Estimated by a model fitted to DFT

Within ML-estimated HSE06, the first-neighbour pair formed by a single Cl interstitial and the Cd_B substitutional defect in bulk hexagonal BN is found to have an energy released by the reaction Cd_B(-1) + Cl_i(+1) → Cd_B–Cl_i(0) of 2.1 eV.
A vacancy on the O sublattice next to the Si monovacancy in hafnon, HfSiO4 was studied in surrogate HSE06, where its binding energy (positive if they attract) (Fermi level at mid-gap) equals 4.64 eV.
Within ML-estimated HSE06, a nearest-neighbor pair of substitutional zirconium on the aluminum sublattice and a Si_N substitution in w-AlN is found to have a complex binding energy, Si_N(-1) + Zr_Al(+1) → Si_N–Zr_Al(0) of 1.03 eV.
Within estimated HSE06, a nearest-neighbor pair of a tungsten atom occupying a hafnium site and arsenic at an oxygen site in monoclinic HfO2 (P21/c) is found to have a binding energy for E_F pinned at the host's own trapped hole's level of -3.11 eV.
Within surrogate HSE06, the nearest-neighbour pair of In occupying one Be site and P substituting for Be in bromellite (BeO) is found to have a binding energy (attraction positive) for In_Be(-1) + P_Be(-3) → In_Be–P_Be(-4) of 0.38 eV.
Within estimated HSE06, an empty In lattice site paired with Zn substituting for In at nearest-neighbour distance in bixbyite In2O3 is found to have a E_B (neutral) of 1.29 eV.
A nearest-neighbor pair of a Na atom at an interstitial site and a Mn interstitial in silicon was studied in ML-predicted HSE06, where its association energy for Mn_i(0) + Na_i(+1) + e⁻ → Mn_i–Na_i(0) equals 0.35 eV.
The Mg-on-C substitution and P on the C sublattice on neighbouring sites in 4H-SiC was studied in ML-estimated HSE06, where its complex binding energy, Mg_C(-2) + P_C(+1) → Mg_C–P_C(-1) equals 0.7 eV.
The Ag_C-Mg_C pair in C (Fd-3m) was studied in estimated HSE06, where its energy gain upon Ag_C(0) + Mg_C(+1) → Ag_C–Mg_C(+1) equals 7.55 eV.
Within ML-HSE06, the C_Al-Hf_Al pair in rhombohedral LaAlO3 (R-3c) is found to have a pair binding energy (C_Al(+3) + Hf_Al(+1) → C_Al–Hf_Al(+4)) of -0.11 eV.
Within surrogate HSE06, the 1NN complex of substitutional N on the As site with substitutional N on the As site in zinc-blende AlAs (F-43m) is found to have a neutral binding energy of -0.22 eV.
Within estimated HSE06, the B_Ga-O_Ga complex in β-Ga2O3 (C2/m) is found to have a pair binding energy for a Fermi level at the host's own trapped hole's level of 0.54 eV.
One Ca atom in place of a host Y atom directly beside the C-on-Y substitution in cubic Y2O3 was studied in ML-estimated HSE06, where its fixed-charge binding energy (q = +3) equals 0.99 eV.
A complex of the Be_i defect and the Ca-on-Zr substitution at nearest-neighbour separation in monoclinic ZrO2 was studied in estimated HSE06, where its binding energy (positive if they attract) (Ca_Zr(0) + Be_i(+2) → Ca_Zr–Be_i(+2)) equals 0.41 eV.
Within ML-predicted HSE06, C in place of one O atom paired with Cl in place of one O atom in rutile SnO2 is found to have a binding energy (positive if they attract) (C_O(-1) + Cl_O(+1) → C_O–Cl_O(0)) of 0.71 eV.
Within ML-predicted HSE06, Ga on Si's site next to interstitial Mn in zinc-blende SiGe (F-43m) (an ordered alloy) is found to have a fixed-charge binding energy (q = 0) of 0.51 eV.